Cu1 P1 Sr1 [Cmcm] by ML-r²SCAN+rVV10 => reflectivity at 633 nm 35.0 %
BaNi5Zn7 [Imm2] by ML-r2SCAN meta-GGA => reflectivity at 633 nm 60.6 %
Au1 Pd1 Zn2 [Fm-3m] by ML-r2SCAN meta-GGA => reflectivity at 633 nm 91.6 %
Au2 Ba1 In1 Sn1 [P4/nmm] by ML-r2SCAN meta-GGA => reflectivity at 633 nm 62.8 %
Ca2Co2Ga3 [C2/m] by ML-r2SCAN meta-GGA => reflectivity at 633 nm 50.2 %
Au5 Zn6 [Immm] by ML-r2SCAN meta-GGA => reflectivity at 633 nm 80.5 %
Cu1 Ge2 Mg2 [Pmmn] by ML-r2SCAN meta-GGA => reflectivity at 633 nm 52.4 %
LaMnGe3Ru2N6 [Pm-3] by ML-r2SCAN meta-GGA => reflectivity at 633 nm 35.3 %